Machine-learning estimates, not calculations

surrogate HSE06 predicts that the Cl-vacancy pair (Cl_F–V_F) in fluorite CaF2 has a pairing energy (energy cost of separating the pair) for Cl_F× + V_F× → (Cl_F–V_F)× of 0.43 eV.
surrogate HSE06 predicts that the Sc-Ta pair (Sc_Sn–Ta_Sn) in rutile SnO2 (P4_2/mnm) (remark: shallow levels aren't counted) has a (1+/0) donor level above the valence band of 0.42 eV.